Surrogate-model predictions

[surrogate HSE06] In0.5Ga0.5As, with In and Ga in alternate (001) planes (the real alloy is mostly random), Al on Ga's site next to Hf on In's site: binding energy evaluated at the conduction band's bottom = -0.04 eV